Machine-learning estimates, not calculations

When Pm-3m CoAl(111) on I41md NbAs(101) is calculated with ML-estimated r2SCAN+rVV10, the work of separation is 3.7 J/m². When YNiBi (100) with a Nd (0001) overlayer is calculated with ML-estimated r2SCAN+rVV10 (remark: this method failed a lab check: work of separation), the work of separation is 2 J/m². We ran ML-estimated r2SCAN+rVV10 on Pt2Si3 (10-10) with a WP2 (111) overlayer and found that its work of separation is 2.2 J/m². When NiAl(110) on Pb-ended PbTiO3(100) (tetragonal perovskite structure) is calculated with ML-estimated r2SCAN+rVV10 (remark: this method failed a lab check: a work of adhesion's change between two substrates), the work of separation is 1.1 J/m². We ran ML-estimated r2SCAN+rVV10 on P63/mmc AlTi4N3(0001) on R-3m Ba2NF(0001) (remark: this method failed a lab check: work of separation) and found that its work of separation is 1.5 J/m². We ran ML-estimated r2SCAN+rVV10 on TiRu (111) with a LuMg (110) overlayer and found that its work of separation is 3.8 J/m². We ran ML-estimated r2SCAN+rVV10 on the Si-terminated caesium chloride-structured RuSi (111)–Cu (111) interface (remark: this method has passed no lab check, and failed one on pairs that react) and found that its work of separation is 3.2 J/m². We ran ML-estimated r2SCAN+rVV10 on FePd (001) with a NdCd (110) overlayer and found that its work of separation is 3 J/m². When Fm-3m HfC(100) on Fm-3m Pd(100) is calculated with ML-estimated r2SCAN+rVV10, the work of separation is 3.2 J/m². We ran ML-estimated r2SCAN+rVV10 on NaAlF4 (010) with a PdCu3 (110) overlayer (remark: this method failed a lab check: work of separation) and found that its work of separation is 0.5 J/m². When the Y-terminated aluminium diboride-structured YB2 (11−21)–Li (110) interface is calculated with ML-estimated r2SCAN+rVV10 (remark: this method has passed no lab check, and failed one on pairs that react), the work of separation is 1.4 J/m². When Pd2Ge (10-10) with a WC (11-20) overlayer is calculated with ML-estimated r2SCAN+rVV10, the work of separation is 3.6 J/m².